ML-r2SCAN + SOC gives Nb2BaCs2O7 in Fmm2 a linear spin-splitting coefficient for holes of 0.0752 eV Å.

ML-r2SCAN + SOC predicts that AlYI6 in Cm has a linear spin-splitting coefficient for holes of 0.1346 eV Å.

ML-r2SCAN + SOC gives Zr3Sr2O8 in C2/m a linear spin-splitting coefficient for holes of 0.0000 eV Å.

ML-r2SCAN + SOC predicts that PbK2ZrO5 in Immm has a linear spin-splitting coefficient for holes of 0.0000 eV Å.

ML-r2SCAN + SOC gives ordered Li0.5Na0.5Cl2 in C2/c a linear spin-splitting coefficient for holes of 0.0000 eV Å.

ML-r2SCAN + SOC predicts that SrTeO4 in P21/c has a linear spin-splitting coefficient for holes of 0.0000 eV Å.

ML-r2SCAN + SOC predicts that Ag2ZnI4 in I-4 has a linear spin-splitting coefficient for holes of 0.1024 eV Å.

ML-r2SCAN + SOC gives SnBeAsP in I212121 a linear spin-splitting coefficient for holes of 0.1548 eV Å.